The (0001) surface of ZnSiAs3 (R-3) (from the bulk band edges) was studied in ML-hybrid DFT (HSE06), where its VBM depth below vacuum equals 4.98 eV.

K$_3$LaY$_2$Te$_6$ (20$\bar{1}$) (C2/m, No. 12) (from the bulk band edges) was studied in ML-DFT (r2SCAN), where its VBM depth below vacuum equals 4.27 eV.

Within ML-hybrid DFT (HSE06), the (100) surface of Ba2CuGdO3Se (P4/nmm) (from the bulk band edges) is found to have a VBM depth below vacuum of 3.29 eV.

Within ML-DFT (r2SCAN), Al$_3$Fe$_2$Ge$_9$N$_{17}$ (100) (Iba2, No. 45) (from the bulk band edges) is found to have a VBM depth below vacuum of 5.91 eV.

Within ML-DFT (r2SCAN), LaNbO$_4$ (100) (F$\bar{4}$3m, No. 216) (from the bulk band edges) is found to have a VBM depth below vacuum of 7.24 eV.

Within ML-DFT (r2SCAN), the (100) surface of Ga$_5$O$_6$(BO$_3$) (Cmc2$_1$, No. 36) (from the bulk band edges) is found to have a VBM depth below vacuum of 8.08 eV.

Within ML-DFT (r2SCAN), CsPO$_3$NH$_3$ (001) (P2$_1$/c, No. 14) (from the bulk band edges) is found to have a VBM depth below vacuum of 5.82 eV.

RbMgCuF$_6$ (001) (C2/c, No. 15) (from the bulk band edges) was studied in ML-hybrid DFT (HSE06), where its VBM depth below vacuum equals 8.04 eV.

Within ML-hybrid DFT (HSE06), AgGaO$_2$ (21$\bar{3}$0) (P6$_3$/mmc, No. 194) (from the bulk band edges) is found to have a VBM depth below vacuum of 6.05 eV.

Within ML-hybrid DFT (HSE06), Er$_2$O$_2$C (01$\bar{1}$1) (P$\bar{3}$m1, No. 164) (from the bulk band edges) (remark: 4f levels left out) is found to have a VBM depth below vacuum of 4.54 eV.

Within ML-hybrid DFT (HSE06), the (110) surface of Zn2AlTaN4 (Pmn21) (from the bulk band edges) is found to have a VBM depth below vacuum of 6.26 eV.

FrMgSb (001) (Pnma, No. 62) (from the bulk band edges) was studied in ML-hybrid DFT (HSE06), where its VBM depth below vacuum equals 2.14 eV.